Machine-learned estimates follow: all values approximate what the named method would give, and none is a calculation or measurement. Some random noise has been added.

Result for the Ru(0001)/baddeleyite-structured HfO2(111) interface after the addition of C at 8.2 atoms per nm² (remark: not checked against measurements), ML-estimated r²SCAN level, relaxed adhesion energy (work per area to split the interface, minimized over which surface keeps the impurity): 0.9 J/m^2.
As for Mo(110)/Ti-terminated PbTiO3(100) with 4.6 atoms of N per square nanometre between film and substrate (remark: this method failed a lab check: a work of adhesion's change between two substrates), the relaxed work of separation with ML-estimated r²SCAN+rVV10 comes out at 1.4 J/m^2.
The short answer is that the ML-estimated r²SCAN relaxed work of separation (cost per unit area of detaching the film, with the impurity on the more favourable face) for ZnTiO3(0001) covered first with a sheet density of 1.4e15 B atoms per cm² and then with Ni(111) (remark: not checked against measurements) is 2.07 J/m^2.
Estimated relaxed work of separation for Pd2Si(0001) covered first with P at a dose of 1.4e15 cm^-2 and then with Au(001) (remark: not checked against measurements) (ML-estimated r²SCAN): 1.20 J/m^2.
Checked the ML-estimated r²SCAN+rVV10 work of separation (relaxed, with the impurity staying on whichever surface gives the lower energy) for the Au(111)/KCl(001) stack with C impurities at 1.1e15 cm⁻² between the layers (remark: this method failed a lab check: a work of adhesion's change between two substrates) and got 0.4 J/m^2.
Within the ML-estimated r²SCAN+rVV10 approximation, the work of separation after relaxation for Cu(111) bonded to LiF(110) with H at an areal density of 10.7 nm^-2 in between (remark: this method failed a lab check: a work of adhesion's change between two substrates) takes the value 0.5 J/m^2.
The interfacial work of separation (both surfaces relaxed, impurity retained by the one that binds it more strongly) for Pt(111) deposited over 2/3 ML of S on baddeleyite-structured HfO2(001) (remark: not checked against measurements), according to ML-estimated r²SCAN, is about 0.24 J/m^2.
The ML-estimated r²SCAN+rVV10 data give the relaxed work of adhesion for the Cr(110)/YSi(111) stack with O at 5.3 atoms per nm² between the layers (remark: this method has passed no lab check, and failed one on pairs that react) as 2.3 J/m^2.
For Rh(111) on Hf-terminated SrHfO3(101) with 9.0 atoms of Zr per square nanometre trapped beneath the film (remark: this method failed a lab check: a work of adhesion's change between two substrates), the impurity-modified work of separation at the ML-estimated r²SCAN+rVV10 level of theory is 2.1 J/m^2.
Using ML-estimated r²SCAN, we find that the separation energy per unit area (after relaxation, impurity kept on the side that minimizes the energy) for Au(111) bonded to LiTaO3(10-10) with S at 12.1 atoms per nm² in between (remark: not checked against measurements) is 0.0 J/m^2.
Turning to the Sb(0001)-on-LaPO4(010) interface carrying B impurities at 9.3e14 cm⁻² (remark: this method failed a lab check: a work of adhesion's change between two substrates), the ML-estimated r²SCAN+rVV10 relaxed separation work (lower of the values for leaving the impurity on the film or on the substrate) amounts to 0.3 J/m^2.
Our ML-estimated r²SCAN+rVV10 estimate of the relaxed separation work for the Na(110)/Sn-terminated Zr2SnC(0001) interface after the addition of S impurities at 1.4e15 cm⁻² (remark: this method has passed no lab check, and failed one on pairs that react) is 0.22 J/m^2.
